# Values estimated by a neural network

We ran ML-r²SCAN + spin-orbit coupling on VNaTeO$_5$ in P-1, no. 2 and found that its conduction spin splitting coefficient α is 0.0000 eV Å.
When Bi$_4$Te$_3$Se$_3$ in P-3, no. 147 is calculated with ML-r²SCAN + spin-orbit coupling, the conduction spin splitting coefficient α is 0.0000 eV Å.
We ran ML-r²SCAN + spin-orbit coupling on K$_4$H$_5$AsO$_{16}$Se$_3$ in P-1, no. 2 and found that its conduction spin splitting coefficient α is 0.0000 eV Å.
When NaNbP$_6$Pd$_4$S$_6$ in C2/c, no. 15 is calculated with ML-r²SCAN + spin-orbit coupling, the conduction spin splitting coefficient α is 0.0000 eV Å.
When Be$_2$BaTl$_2$F$_8$ in R-3m, no. 166 is calculated with ML-r²SCAN + spin-orbit coupling, the conduction spin splitting coefficient α is 0.0000 eV Å.
When C$_9$H$_{15}$AsO$_4$ in P-1, no. 2 is calculated with ML-r²SCAN + spin-orbit coupling, the conduction spin splitting coefficient α is 0.0000 eV Å.
When CCl$_3$F in Pbca, no. 61 is calculated with ML-r²SCAN + spin-orbit coupling, the conduction spin splitting coefficient α is 0.0000 eV Å.
We ran ML-r²SCAN + spin-orbit coupling on ScBaPo$_2$F in P4/mmm, no. 123 and found that its conduction spin splitting coefficient α is 0.0000 eV Å.
When β-tetrabromosilane is calculated with ML-r²SCAN + spin-orbit coupling, the conduction spin splitting coefficient α is 0.0000 eV Å.
We ran ML-r²SCAN + spin-orbit coupling on Ag$_4$Cl$_3$F in Cmmm, no. 65 and found that its conduction spin splitting coefficient α is 0.0000 eV Å.
We ran ML-r²SCAN + spin-orbit coupling on LiNaCs$_2$TeSe in Ibam, no. 72 and found that its conduction spin splitting coefficient α is 0.0000 eV Å.
When Sr$_2$GeSe$_4$ in Pnma, no. 62 is calculated with ML-r²SCAN + spin-orbit coupling, the conduction spin splitting coefficient α is 0.0000 eV Å.
We ran ML-r²SCAN + spin-orbit coupling on SnAu$_2$Rb$_4$S in Amm2, no. 38 and found that its conduction spin splitting coefficient α is 0.2184 eV Å.
When C$_{10}$H$_{24}$GaAs$_3$ in P-1, no. 2 is calculated with ML-r²SCAN + spin-orbit coupling, the conduction spin splitting coefficient α is 0.0000 eV Å.
We ran ML-r²SCAN + spin-orbit coupling on Ta$_2$BaFr$_2$O$_7$ in I4/mmm, no. 139 and found that its conduction spin splitting coefficient α is 0.0000 eV Å.
We ran ML-r²SCAN + spin-orbit coupling on Fr3Cs9Mo8H36 in I4122 and found that its conduction spin splitting coefficient α is 0.0803 eV Å.
We ran ML-r²SCAN + spin-orbit coupling on Ga$_2$OF$_4$ in C2/c, no. 15 and found that its conduction spin splitting coefficient α is 0.0000 eV Å.
We ran ML-r²SCAN + spin-orbit coupling on SnRaNa$_2$F$_6$ in R3, no. 146 and found that its conduction spin splitting coefficient α is 0.1089 eV Å.
We ran ML-r²SCAN + spin-orbit coupling on Ba3Al2ZrO8 in P-3m1 and found that its conduction spin splitting coefficient α is 0.0000 eV Å.
When SnCa$_2$Te$_4$ in Pnma, no. 62 is calculated with ML-r²SCAN + spin-orbit coupling, the conduction spin splitting coefficient α is 0.0000 eV Å.
We ran ML-r²SCAN + spin-orbit coupling on YAgFr$_2$Br$_6$ in Fm-3m, no. 225 and found that its conduction spin splitting coefficient α is 0.0000 eV Å.
When TcMgO$_4$Br in C2/m, no. 12 is calculated with ML-r²SCAN + spin-orbit coupling, the conduction spin splitting coefficient α is 0.0000 eV Å.
When CaMgBr$_4$ in C2/m, no. 12 is calculated with ML-r²SCAN + spin-orbit coupling, the conduction spin splitting coefficient α is 0.0000 eV Å.
We ran ML-r²SCAN + spin-orbit coupling on Zn$_3$NaAs$_3$ in Pnma, no. 62 and found that its conduction spin splitting coefficient α is 0.0000 eV Å.
We ran ML-r²SCAN + spin-orbit coupling on KGa(CO3)2 in R-3 and found that its conduction spin splitting coefficient α is 0.0000 eV Å.
When FrN$_2$H$_5$ in Pnma, no. 62 is calculated with ML-r²SCAN + spin-orbit coupling, the conduction spin splitting coefficient α is 0.0000 eV Å.
When SrLiSbTe$_3$ in P3m1, no. 156 is calculated with ML-r²SCAN + spin-orbit coupling, the conduction spin splitting coefficient α is 0.6408 eV Å.
When KInBr$_4$ (potassium tetrabromoindate) in Cmcm, no. 63 is calculated with ML-r²SCAN + spin-orbit coupling, the conduction spin splitting coefficient α is 0.0000 eV Å.
When BaNa$_4$Cl$_6$ in Cmcm, no. 63 is calculated with ML-r²SCAN + spin-orbit coupling, the conduction spin splitting coefficient α is 0.0000 eV Å.
When AuBiSeS in R3m, no. 160 is calculated with ML-r²SCAN + spin-orbit coupling, the conduction spin splitting coefficient α is 0.3758 eV Å.
We ran ML-r²SCAN + spin-orbit coupling on PaCuSe$_3$ in Cmcm, no. 63 and found that its conduction spin splitting coefficient α is 0.0000 eV Å.
We ran ML-r²SCAN + spin-orbit coupling on ZrGa$_2$Mg$_3$O$_8$ in P-3m1, no. 164 and found that its conduction spin splitting coefficient α is 0.0000 eV Å.